Th2Re2Si2C in C2/m | ML-r2SCAN | imaginary part of the relative permittivity at 633 nm 19.4
Mn3Ga4Fe34 in Fm-3m | ML-r2SCAN | imaginary part of the relative permittivity at 633 nm 20.5
Zr2TeS2 in R-3m | ML-r²SCAN+rVV10 | imaginary part of the relative permittivity at 633 nm 8.1
Zr2Pd9Cu in P4/mmm | ML-r2SCAN | imaginary part of the relative permittivity at 633 nm 33.7